{"formula": "trigonal Pr2Y2LuNiSe6", "sg": "P-3m1, #164", "xc": "ML-r2SCAN+rVV10", "bulk modulus [GPa]": 69}
{"formula": "monoclinic TiNb5C4 (titanium niobium carbide)", "sg": "C2/m, #12", "case": "(100) surface plane", "xc": "an ML model of the study of adsorption in HSE06 (starting from r2SCAN's structures)", "adsorption energy of NH3 by HSE06 [eV]": -1.61}
{"formula": "Al3Sn on amorphous ZrO2", "xc": "ML-r2SCAN", "remark": "a learned potential made the glass", "unrelaxed work of separation [J/m²]": 1.81}
{"formula": "SrPdGa2Si", "sg": "Imm2", "xc": "ML-r2SCAN", "plasma frequency [eV]": 4.98}